Rough figures, taken from calculations and perturbed at random.

The short answer is that the approximate DFT-HSE06 metastable E$_c$ − ε(2−/3−) for the (Ba$_{\mathrm{Hf}}$–F$_{\mathrm{O}}$) defect complex in m-HfO$_2$ is about -0.15 eV.
Applied to the CdSe$_{1-x}$Te$_x$ (x = 0.8125)–CdTe heterointerface, coherently strained to (001)-oriented CdTe, approximate HSE06 + spin-orbit coupling gives the valence band offset (CdSe$_{0.1875}$Te$_{0.8125}$ relative to CdTe) as -0.01 eV.
The ε(−/2−) − E$_v$ that approximate DFT-HSE06 assigns to the (Si$_{\mathrm{Hf}}$–Va$_{\mathrm{O}}$) defect complex in ordered Hf$_{0.5}$Zr$_{0.5}$O$_2$ (Pc, monoclinic, an ordered alloy) is 4.85 eV.
When the (Lu$_{\mathrm{Hf}}$–Cu$_{\mathrm{i}}$) defect complex in baddeleyite-type HfO$_2$ is treated with approximate DFT-HSE06, the binding energy (neutral pair from neutral constituents, positive means attraction) is about 4.8 eV.
Turning to C on N's site next to interstitial H in β-Si3N4 (P63/m), the approximate PBE0 binding energy (C$_{\mathrm{N}}$[−] + H$_{\mathrm{i}}$[−] ⇌ (C$_{\mathrm{N}}$-H$_{\mathrm{i}}$)[2−], positive means attraction) amounts to about -0.35 eV.
For F on O's site next to N on O's site in ZrSiO4 (I41/amd) (remark: the host may rearrange around F_O–N_O(-2); the host may rearrange around F_O(-1)), the binding energy (Fermi level at the host's own trapped electron's level, positive means attraction) at the approximate DFT-HSE06 level of theory is -0.3 eV.
The value we adopt for the approximate DFT-HSE06 binding energy (Sr$_{\mathrm{Hf}}$[2−] + Ta$_{\mathrm{Hf}}$[0] ⇌ (Sr$_{\mathrm{Hf}}$-Ta$_{\mathrm{Hf}}$)[2−], positive means attraction) of the (Sr$_{\mathrm{Hf}}$–Ta$_{\mathrm{Hf}}$) defect complex in monoclinic HfO$_2$ is about 0.50 eV.
Property: ε(+/0) − E$_v$; system: Y on Hf's site next to a vacancy of O in monoclinic HfO2 (P21/c); approximate DFT-r2SCAN value: about 3.86 eV.
For the E$_c$ − ε(2−/3−) of F on O's site next to a vacancy of Si in alpha-quartz SiO2 (P3221) (remark: F_O–v_Si(-3) may not be converged), approximate DFT-HSE06 yields about 3.53 eV.
System: the (Sn$_{\mathrm{Si}}$–Li$_{\mathrm{i}}$) defect complex in low quartz (SiO$_2$); functional: approximate DFT-r2SCAN; ε(+/0) − E$_v$: about 3.44 eV.
